Provenance: each value below was estimated by a machine-learned model emulating the named method, and none was calculated or measured. Some random noise has been added.

Modelling an interface between ZrGe₂ (C49) and Ge(100) containing selenium at a site normally held by Ge (remark: an idealized interface) with ML-DFT-r2SCAN, one finds that the segregation energy is -3.1 eV.
Modelling Sr on Si(111) with an interstitial fluorine atom at the interface (remark: an idealized interface) with ML-DFT-r2SCAN, one finds that the energy of segregation (dopant at the optimal interface site minus dopant in the semiconductor) is about -4.54 eV.
The ML-DFT-HSE06 functional places the E<sub>b</sub> (neutral defects, positive = bound) for a defect pair of vanadium at a substitutional site and Zr in an interstitial position in diamond cubic Si at 1.4 eV.
What does ML-DFT-r2SCAN give for the segregation energy (minimum dopant energy over interface sites minus its energy within the semiconductor) of the Na (bcc)/Si(100) interface with a single ruthenium interstitial (remark: an idealized interface)? -0.9 eV.
When the Ir(111)/ruthenium diboride-type RuB₂(110) boundary decorated with 3.0e14 atoms/cm² of fluorine (remark: not checked against measurements) is treated with ML-DFT-r2SCAN, the relaxed interfacial work of separation is about 1.43 J m-2.
The short answer is that the ML-DFT-HSE06 binding energy (positive if they attract) (between neutral defects) for a nearest-neighbor Re_W–C_i pair in 2H-WSe2 is 0.67 eV.
The short answer is that the ML-DFT-r2SCAN relaxed film-substrate work of separation for Pt(111) bonded to rutile-type IrO₂(110) with carbon at an areal density of 12.5 nm^-2 in between (remark: not checked against measurements) is about 2.0 J m-2.
The relaxed work of adhesion for Mg(0001) in contact with V-terminated A15-type V₃Si(001) across an interface containing 7.3 aluminum atoms per square nanometre (remark: not checked against measurements), according to ML-DFT-r2SCAN, is 1.7 J m-2.
Result for the (Li_i–Al_i) defect complex in quartz (silicon dioxide) (P3221), ML-DFT-HSE06 level, binding energy (positive if they attract) (between neutral defects): about 0.62 eV.
